# Neural-network predictions for materials that may not exist (not simulated directly)

Calculations on I-42d CuInS2(110) on Fm-3m MgO(100), fit 2 with ML-r²SCAN+rVV10 with HSE06 band edges yield a valence-band offset (CuInS2 minus MgO) of 1.58 eV.

Calculations on AgRu deposited on a-HfO2 with ML-DFT-r2SCAN (remark: a learned potential made the glass) yield an unrelaxed interfacial separation energy per unit area of 0.61 J/m2.

With ML-DFT-r2SCAN, we obtain for Ge1 K1 Pd2 (P6_3/mmc, hexagonal) an intraband plasma frequency of 5.31 eV.

With ML-r²SCAN+rVV10, we obtain for Cd1 Se2 Zn1 (Pnma, orthorhombic) an effective mass of a hole (m*h) of 0.70 m0.

Calculations on Ba1 Hf4 O12 Zn3 (Pm, monoclinic) with ML-DFT-r2SCAN yield an electronic part of the relative permittivity at the r²SCAN level of 4.33.

Calculations on non-crystalline antimony-tellurium-sulfur (6 at.% Sb, 46 at.% Te and 48 at.% S) with ML-r²SCAN with HSE06's shift (remark: a learned potential made the glass; this method failed a lab check) yield a predicted Tauc band gap of 0.70 eV.

Calculations on non-crystalline La29.2B6.9Zr4.5O52.3N7.1 with ML-DFT-r2SCAN (remark: a learned potential made the glass) yield a dielectric constant κ (static) of 24.2.

Calculations on Bi7TiSb24S48 (Cm) with ML-r²SCAN+rVV10 yield a ΔHf of -0.35 eV/atom.

Calculations on Al1 Ni1 Si1 Y1 (Cmcm, orthorhombic) with ML-DFT-r2SCAN yield an intrinsic resistivity at 300 K of 17.0 μΩ cm.

With ML-r²SCAN on a learned potential's paths, we obtain for vacancy-mediated H self-diffusion in cobalt(II) hydride (P6/mmm, hexagonal) (path: the easiest) a migration barrier of 0.55 eV.

Calculations on a neutral Al monovacancy (VAl) in Al2 Au3 Ni2 (Immm, orthorhombic) (Al-rich limit) with ML-DFT-r2SCAN yield a formation energy of 1.75 eV.

With ML-DFT-r2SCAN, we obtain for a neutral N monovacancy (VN) in Ge1 Hf3 N1 (Cmcm, orthorhombic) (N-rich limit) a formation energy of 4.32 eV.

Calculations on Cu7 Nb16 Pd16 Sc1 (P4_2/mcm, tetragonal) with ML-DFT-r2SCAN yield a G of 68 GPa.

With ML-DFT-r2SCAN, we obtain for Ir1 Ni1 Pd2 (Immm, orthorhombic) a ΔHf of 0.08 eV/atom.

With ML-DFT-r2SCAN, we obtain for CaScGaO4 (R3m) a static εr of 14.3.

With ML-DFT-r2SCAN, we obtain for Ga8 La3 (Immm, orthorhombic) a bulk elastic modulus of 72 GPa.